Neither calculated nor measured, every value below is a machine-learned model's estimate of what the named method would find. Some random noise has been added.

According to ML-estimated HSE06, the complex binding energy (sum of the two neutral formation energies minus that of the neutral pair) for HfSiO4 with interstitial Co sitting right next to interstitial Mn equals 0.6 eV.
For an empty Zr lattice site and As at a site normally held by Zr on neighbouring sites in monoclinic ZrO2, we find the ML-estimated HSE06 association energy (energy released on pairing, with all species neutral) to be 3.66 eV.
For the nearest-neighbour configuration of Si substituting for Ga and the Cu_i defect in zinc-blende GaP, the ML-estimated HSE06 neutral-pair binding energy is -0.2 eV.
For the nearest-neighbour configuration of Si substituting for Zn and a vacant S site in zinc-blende ZnS, the defect binding energy (pair and separate parts all uncharged, positive means bound) expected from ML-estimated HSE06 is about 1.84 eV.
